Estimated by a model fitted to DFT

Formula, Space group, System, Method, Result
"Hf0.5Zr0.5O2 in hafnia's polar orthorhombic form, with Hf and Zr in alternate (001) planes", -, interstitial Co next to interstitial Cu, ML-HSE06, charge-conserving binding energy for Co_i(+2) + Cu_i(+2) → Co_i–Cu_i(+4) -0.47 eV
monoclinic ZrO2, -, Ni_Zr substitutional defect paired with Li substituting for Zr at nearest-neighbour distance, ML-predicted HSE06, binding energy evaluated at the conduction band's bottom -0.88 eV
ferroelectric orthorhombic HfO2, -, substitutional Te on the O site paired with the Ba-on-Hf substitution at nearest-neighbour distance, surrogate HSE06, equilibrium binding energy at mid-gap 0.7 eV
4H-SiC, -, Pt replacing a C atom next to a N atom at an interstitial site, ML-estimated HSE06, binding energy (positive if they attract) (Pt_C(0) + N_i(-1) → Pt_C–N_i(-1)) 1.64 eV
silicon, -, "complex of a Ni atom at an interstitial site and an extra, interstitial O atom", ML-estimated HSE06, binding energy (positive if they attract) (Fermi level at the valence band's top) 0.36 eV
wurtzite GaN, -, F at an interstitial site as a nearest neighbour of S substituting for N, estimated HSE06, binding energy (positive if they attract) (Fermi level at the valence band's top) -0.28 eV
"crystalline InGaZnO4, with Ga and Zn ordered in rows", -, F on O's site next to W on Ga's site, ML-predicted HSE06, binding energy with the Fermi level at mid-gap -1.08 eV
α-quartz SiO2, -, Sc_Si substitutional defect adjacent to one O atom in an interstitial position, ML-estimated HSE06, binding energy (attraction positive) for Sc_Si(0) + O_i(+1) → Sc_Si–O_i(+1) 1.97 eV
fluorite CeO2, -, single Cl atom replacing O directly beside the Te-on-O substitution, ML-predicted HSE06, Fermi-level-dependent binding energy at mid-gap 0.52 eV
cubic Y2O3, -, N_i-N_i complex, ML-HSE06, reaction energy gain for N_i(-1) + N_i(-1) → N_i–N_i(-2) 0.5 eV
zinc-blende ZnTe, -, B_Zn-Cl_Te pair, ML-HSE06, binding energy with the Fermi level at mid-gap -0.13 eV
wurtzite AlN, -, C_Al-Mn_Al pair, estimated HSE06, binding energy (positive if they attract) (C_Al(-3) + Mn_Al(-1) → C_Al–Mn_Al(-4)) -0.53 eV
diamond-cubic Ge, Fd-3m, complex of bismuth at a germanium site and rhenium replacing a germanium atom, surrogate HSE06, binding energy (positive if they attract) (between neutral defects) 0.61 eV
α-Al2O3, -, In on Al's site next to S on O's site, surrogate HSE06, "energy lowering upon pairing, In_Al(0) + S_O(0) → In_Al–S_O(0) 0.26 eV"
beta-Si3N4, P63/m, In on Si's site next to a vacancy of Si, ML-estimated HSE06, binding energy (positive if they attract) (between neutral defects) 1.59 eV
cuprite (Cu2O), -, vacancy on the Cu sublattice and one W atom in place of a host Cu atom side by side, estimated HSE06, Fermi-level-dependent binding energy at the valence band's top 0.47 eV
rhombohedral LaAlO3, -, single As atom replacing O paired with substitutional Ca on the La site at nearest-neighbour distance, surrogate HSE06, binding energy (positive if they attract) (As_O(+3) + Ca_La(-1) → As_O–Ca_La(+2)) 1.05 eV
zinc-blende ZnSe, -, nearest-neighbor pair of Mn in place of one Zn atom and substitutional Cd on the Zn sublattice, ML-HSE06, "energy lowering upon pairing, Cd_Zn(0) + Mn_Zn(-1) → Cd_Zn–Mn_Zn(-1) 0.08 eV"
diamond, -, 1NN complex of Sn occupying one C site with interstitial N, ML-estimated HSE06, pair binding energy (Sn_C(0) + N_i(0) → Sn_C–N_i(0)) 0.49 eV
HfSiO4, I41/amd, "complex of the O vacancy and an extra, interstitial K atom", ML-predicted HSE06, Fermi-level-dependent binding energy at the valence band's top -0.11 eV
B1 MgO, -, single Sb atom replacing Mg and the N_O substitutional defect side by side, ML-predicted HSE06, neutral binding energy 4.37 eV
zinc-blende GaP, F-43m, tellurium substituting for phosphorus next to a fluorine interstitial, ML-HSE06, binding energy of the neutral pair 2.53 eV
zincite (ZnO), -, Ge on the Zn site next to a Li interstitial, surrogate HSE06, Fermi-level-dependent binding energy at mid-gap -0.97 eV
cubic BAs, F-43m, nearest-neighbor pair of a N interstitial and a B vacancy, estimated HSE06, binding energy with the Fermi level at mid-gap 2.07 eV